Surrogate-model predictions

With surrogate r2SCAN+rVV10, we obtain for P63/mmc Ru(0001) on P21/c Pb2O3(10-2) (remark: this method failed a lab check: work of separation) a work per unit area to separate the interface into two free surfaces of 2.24 J/m².
Calculations on a film of P4₂/mnm CoGa₃(001) on Pm3̄m ZrIr₃(100) with surrogate r2SCAN+rVV10 yield a work per unit area to separate the interface into two free surfaces of 4.96 J/m².
Calculations on a film of Fd3̄m HfW₂(100) on Pnma Ir₂Si(001) with surrogate r2SCAN+rVV10 yield a work per unit area to separate the interface into two free surfaces of 5.55 J/m².
With surrogate r2SCAN+rVV10, we obtain for F-43m GaP(111)A on F-43m ZnS(111)A a work per unit area to separate the interface into two free surfaces of 1.1 J/m².
With surrogate r2SCAN+rVV10, we obtain for Fm-3m Ca(110) on Pm-3m KZnF3(110) (remark: this method failed a lab check: work of separation) a work per unit area to separate the interface into two free surfaces of 1.95 J/m².
With surrogate r2SCAN+rVV10, we obtain for a film of R3̄m BaTiF₆(112̄0) on Fm3̄m Mg₂Sn(111) a work per unit area to separate the interface into two free surfaces of 0.64 J/m².
Calculations on a film of I4/mcm Zr₂Si(211) on Im3̄m Na(100) with surrogate r2SCAN+rVV10 yield a work per unit area to separate the interface into two free surfaces of 1.07 J/m².
Calculations on Cmcm YSi(010) on Cmcm BaPdS2(010) with surrogate r2SCAN+rVV10 (remark: this method failed a lab check: work of separation) yield a work per unit area to separate the interface into two free surfaces of 1.35 J/m².
Calculations on I-4m2 KGa3(112) on P4/nmm LaOF(100) with surrogate r2SCAN+rVV10 yield a work per unit area to separate the interface into two free surfaces of 0.65 J/m².
With surrogate r2SCAN+rVV10, we obtain for a film of P6₃/mmc Sr(101̄1) on Cmcm ScGe(111) a work per unit area to separate the interface into two free surfaces of 1.25 J/m².
Calculations on a film of I4₁/a CaZnF₄(101) on P31c Ge₃N₄(101̄0) with surrogate r2SCAN+rVV10 yield a work per unit area to separate the interface into two free surfaces of 1.19 J/m².
With surrogate r2SCAN+rVV10, we obtain for a film of Fm3̄m Co₂FeAl(110) on F4̄3m ScAuSn(110) (remark: this method failed a lab check: work of separation) a work per unit area to separate the interface into two free surfaces of 3.04 J/m².